| formula | symmetry | method | elastic shear modulus [GPa] |
|---|---|---|---|
| Nb4CN3 | P-3m1 | ML-GGA-PBEsol | 199 |
| Sc2InGa3MoIr3 | Fm-3m | ML-r²SCAN | 53 |
| HgIn2Se2S2 | No. 216 | ML-r2SCAN+rVV10 | 20 |
| La5Te7 | No. 12 | ML-r²SCAN | 21 |
| LaMgZnV2 | No. 119 | ML-r²SCAN | 27 |
| Zn2TiRu3 | No. 123 | ML-r²SCAN | 84 |
| Cu3Ir | No. 139 | ML-r²SCAN | 66 |
| Dy6IrAs2 | No. 189 | ML-r²SCAN | 37 |
| Sc6MnZn2N2 | No. 229 | ML-r²SCAN | 71 |
| Sc6Al2Sn3S3O27 | No. 1 | ML-r²SCAN | 77 |
| ThMn2O2 | No. 123 | ML-r²SCAN | 66 |
| RbSiTe2 | No. 164 | ML-r²SCAN | 7 |
| Ta4SiC2As | No. 187 | ML-r²SCAN | 128 |
| SnPt3O4 | No. 65 | ML-r²SCAN | 46 |
| cobalt dititanate | No. 15 | ML-r2SCAN+U | 81 |
| KRuAs | No. 129 | ML-r2SCAN+rVV10 | 15 |
| Mg2Sc2Te5 | No. 12 | ML-r²SCAN | 26 |
| Zr2Be2Al5Ni7Ru | No. 156 | ML-r²SCAN | 80 |
| C2Li6O6Se2Zn | No. 9 | ML-r2SCAN+rVV10 | 20 |
| Ca2Lu2Mg2GeO9 | No. 156 | ML-r2SCAN+rVV10 | 60 |
| Ba2CrNbO6 | Fm-3m | ML-r2SCAN+U+rVV10 | 112 |
| LuCr3Se8O24 | No. 166 | ML-r2SCAN+U | 31 |
| HgZnGe2Sb4 | No. 82 | ML-r²SCAN | 27 |
| Zr2TaZn | P4/mmm | ML-r²SCAN | 40 |